Surrogate-model predictions

[estimated r²SCAN+rVV10] Pnma Cr3C(011) on P4/mmm CuAu(110): work of separation per unit area = 3.75 J/m²
[estimated r²SCAN+rVV10] Ta4N5(001) grown on RbBr(100) (remark: this method failed a lab check: work of separation): work of separation per unit area = 0.59 J/m²
[estimated r²SCAN+rVV10] Hf(0001) on ZrO2-ended BaZrO3(001) (cubic perovskite structure) (remark: this method failed a lab check: a work of adhesion's change between two substrates): interface separation energy = 1.78 J/m²
[estimated r²SCAN+rVV10] Cr(111) grown on SrO(100) (remark: this method failed a lab check: work of separation): work of separation per unit area = 1.75 J/m²